Machine-learning estimates, not calculations

Compound & Method & Work of separation [J m-2] \\
\hline
I41/amd Mo2N(001) on Pm-3m LaSn3(100) & estimated r2SCAN+rVV10 & 2.17 \\